Surrogate-model predictions for materials that may not exist (not calculations).

1. Mg$_{3}$Al$_{2}$In$_{4}$Ga$_{13}$ in R$\bar{3}$m: ML-r2SCAN bare plasma frequency ω$_{pl}$ 6.12 eV
2. PdP$_{2}$ in C2/c, P-site Si (SiP), in the growth limit that most favours this defect: ML-r2SCAN with HSE06 band edges (remark: further charges may be stable) defect formation energy with E$_{F}$ halfway between the VBM and CBM 0.76 eV
3. Nb$_{14}$GaFe$_{5}$Ir$_{3}$W in C2, (10$\bar{5}$) face: ML-RPBE DFT (RPBE) adsorption energy for H* -0.87 eV
4. MnInCrSe$_{3}$ in Cmcm: ML-r2SCAN ΔH$_{f}$ -0.67 eV per atom
5. amorphous Te57Al28Y15 oxide: ML-r2SCAN+rVV10 (remark: a learned potential made the glass) mass density (ρ) 4.94 g/cc
6. BeSi2O5 in Pnma: ML-r2SCAN estimated band gap E$_{g}$ 6.34 eV
7. SrIr$_{2}$Sn$_{2}$ in P2$_{1}$/m: ML-r2SCAN shear modulus μ 29.7 GPa
8. amorphous Si$_{0.76}$Zn$_{0.16}$B$_{0.08}$O$_{1.8}$: ML-r2SCAN with HSE06's shift (remark: a learned potential made the glass; this method failed a lab check) estimated Tauc band gap 5.53 eV
9. Bi$_{3}$O in P$\bar{3}$1c: ML-r2SCAN+rVV10 K$_{0}$ 35.9 GPa
10. BiTi2O5 in P-421m: ML-r2SCAN ΔH$_{f}$ -2.66 eV per atom
11. Ac$_{3}$AlS$_{6}$ in Cmc2$_{1}$: ML-r2SCAN K$_{0}$ 58 GPa
12. Y$_{4}$Zn$_{2}$InAl in R$\bar{3}$m: ML-r2SCAN+rVV10 ΔH$_{f}$ -0.48 eV per atom